Estimates for ideal, clean interfaces

{"compound": "SrMg2As2(10-11)/HfSiO4(100)", "method": "ML-estimated r²SCAN+rVV10", "work of separation [J/m²]": 0.64}
{"compound": "Fm-3m Rh(100) on Pm-3m NdZn(100)", "method": "ML-estimated r²SCAN+rVV10", "work of separation [J/m²]": 4.39}